Machine-learning estimates for real and hypothetical materials (not simulated directly)

Crystal; Symmetry; Case; Functional; Remark; Result
amorphous tantalum scandium oxynitride (Sc/(Ta+Sc) = 0.18, N/(N+O) = 0.26); -; -; ML-DFT-HSE06; a learned potential made the glass; estimated gap with tail states 3.45 eV
a-Te0.69Al0.31; -; -; ML-DFT-r2SCAN; a learned potential made the glass; static dielectric constant 14.6
Ca4Ta2O9; P63/m, #176; Ta_Ca center; ML-r2SCAN with HSE06 band edges; further charges may be stable; transition level above valence band (+1/0) 4.96 eV
Ba12HfMg3In8; P4/mmm, #123; -; ML-DFT-r2SCAN; -; plasma frequency 2.58 eV